Estimates, from a fitted model

Columns: ML-estimated compression modulus [GPa]; ML-estimated formation enthalpy [eV/atom]; ML-estimated shear modulus [GPa]
MgZn4SiTe7, 39.7 -0.55 19.3
NdCo2C5, 163 -0.12 81
SrSe6, 21.6 -0.59 11.6
Na0.1Ca0.46Mg0.9Ti0.54Si2O6, 129 -3.19 71
Na10Ca3Ge8O24, 63 -2.25 30.3
Al0.8Fe3.5392Co2.7808Mo0.88, 189 -0.13 78
CaFe4As12, 120 -0.33 78
FeP1.9As0.1, 152 -0.49 151